Output of a DFT surrogate for known or invented materials (not first-principles results).

| compound | space group | theory | predicted energy band gap [eV] |
|---|---|---|---|
| Ba2Pd3Ga | No. 63 | ML-r2SCAN meta-GGA | 0.00 |
| Hf16Ti4Cu6Bi10Ru | No. 164 | ML-r2SCAN meta-GGA | 0.00 |
| La3Rh2IrIn3 | P-62m | ML-r2SCAN meta-GGA | 0.00 |
| CoV6Ge6 | No. 191 | ML-r2SCAN meta-GGA | 0.00 |
| Ti4Be2ZnNi8Pt5 | Pmm2 | ML-r2SCAN meta-GGA | 0.00 |
| Na3HfF7 | Cm | ML-r2SCAN meta-GGA | 7.18 |
| Y4SnAsTe2 | No. 10 | ML-r²SCAN+rVV10 | 0.00 |
| Mg14NiAlO16 | Pmmm | ML-r²SCAN+U | 1.05 |